Machine-learning estimates, not calculations

Crystal & Symmetry & Case & Theory & Remark & Result \\
\hline
theta-Al2O3 & - & substitutional N on the O site directly beside the Be_Al substitutional defect & ML-HSE06 & shallow levels aren't counted & -1/-2 level, VBM-referenced 3.7 eV \\
monoclinic HfO2 & P21/c & C on Hf's site next to Nb on Hf's site & estimated HSE06 & shallow levels aren't counted & transition level for +2/+1 relative to the VBM 0.55 eV \\
monoclinic ZrO2 & - & Ag substituting for Zr as a nearest neighbour of a single H interstitial & estimated HSE06 & shallow levels aren't counted & +2/+1 charge-state transition energy above the VBM 0.19 eV \\
4H-SiC & - & F on Si's site next to a vacancy of Si & ML-HSE06 & shallow levels aren't counted & +2/+1 level relative to the VBM 0.65 eV \\